KNaCr2O7 in Pnma, no. 62 by ML-DFT-r2SCAN => calculated density 2.79 g/cm^3